| Crystal | Symmetry | Theory | Result |
|---|---|---|---|
| Bi2 Sn1 Zn3 | #63 | ML-r2SCAN+rVV10 | density 8.80 g/cm³ |
| Ni1 V2 | #2 | ML-r2SCAN | magnetisation 0.018 T |